These calculated values have been blurred a little, so none is exact.

The short answer is that the approximate hybrid DFT (HSE06) change in the band discontinuities (GaP minus silicon) for Ge in place of Si at the interface of GaP on Si(001) (1.69×10¹⁴ per cm²) is 0.01 eV.
The approximate hybrid DFT (HSE06) functional places the binding energy E$_{b}$ (neutral defects, energy released on pairing) for phosphorus substituting for nitrogen adjacent to beryllium at an interstitial site (P$_{N}$–Be$_{i}$) in α-gallium nitride (remark: the host may rearrange around P_N–Be_i(0)) at 0.0 eV.
Q: What is the approximate DFT (r2SCAN) substitutional impurity energy in the first atomic plane of silicon, referenced to the principal interfacial site for As in place of Ge or Si at the interface of Si0.75Ge0.25 on Si(001) (1.69×10¹⁴ per cm²) (remark: the alloy is an ordered stand-in)? A: 0.05 eV.
The short answer is that the approximate HSE06+SOC band offset VBM(Al$_{0.9375}$Ga$_{0.0625}$As) − VBM(In$_{0.6875}$Ga$_{0.3125}$P) for the interface of Al$_{0.9375}$Ga$_{0.0625}$As with In$_{0.6875}$Ga$_{0.3125}$P, coherently strained to (001)-oriented GaAs is about -0.24 eV.
The predicted band offset VBM(YOBr) − VBM(PbO) for a vertical PbO/YOBr heterostructure of monolayers (remark: this method failed a lab check: barrier for holes), using approximate r2SCAN+rVV10 with HSE06 band edges, is about -2.95 eV.
The band offset VBM(InP) − VBM(In$_{0.75}$Al$_{0.25}$As$_{0.5}$P$_{0.5}$) obtained with approximate HSE06+SOC for the interface of InP with In$_{0.75}$Al$_{0.25}$As$_{0.5}$P$_{0.5}$, coherently strained to (001)-oriented InP is about 0.0 eV.
Question: For the interface of AlAs$_{0.25}$Sb$_{0.75}$ with InAs$_{0.8125}$Sb$_{0.1875}$, coherently strained to (001)-oriented InAs, what is the band offset VBM(AlAs$_{0.25}$Sb$_{0.75}$) − VBM(InAs$_{0.8125}$Sb$_{0.1875}$) in approximate HSE06+SOC? Answer: about -0.08 eV.
What does approximate DFT (r2SCAN) give for the energy of vacancy formation of vacancy-mediated titanium diffusion on the gold sublattice in fcc gold? about 0.40 eV.
What does approximate HSE06+SOC give for the band offset VBM(In$_{0.125}$Ga$_{0.875}$As$_{0.8125}$P$_{0.1875}$) − VBM(Al$_{0.6875}$Ga$_{0.3125}$As$_{0.875}$P$_{0.125}$) of In0.125Ga0.875As0.8125P0.1875/Al0.6875Ga0.3125As0.875P0.125 on GaAs(001)? 0.17 eV.
In this work, the binding energy E$_{b}$ (C$_{O}^{+6}$ + Mg$_{Hf}^{-2}$ ⇌ (C$_{O}$-Mg$_{Hf}$)$^{+4}$, energy released on pairing) for carbon substituting for oxygen adjacent to magnesium substituting for hafnium (CO–MgHf) in orthorhombic hafnium oxide (Pca2$_{1}$) (remark: the host may rearrange around C_O(+6); C_O(+6) may not be converged) at the approximate DFT (r2SCAN) level is 3.08 eV.
As for monolayer MoSSe (S side down) on Sb(01-12), the unrelaxed work of separation W$_{sep}$ with approximate r2SCAN+rVV10 comes out at 0.28 J/m2.
Density functional theory with approximate DFT (r2SCAN) puts the metastable (+2/+1) charge transition level above the VBM for beryllium substituting for gallium adjacent to an antimony vacancy (BeGa–VSb) in zinc-blende gallium antimonide (F$\bar{4}$3m) at -0.3 eV.
Result for hydrogen interstitial migration in β-gallium oxide (charge state +1), approximate DFT (r2SCAN) level, migration barrier along [0 1 0]: 0.33 eV.
The approximate hybrid DFT (HSE06) functional places the binding energy E$_{b}$ (neutral defects, energy released on pairing) for P on Si's site next to interstitial H in diamond cubic Si (Fd-3m) at about 1.89 eV.
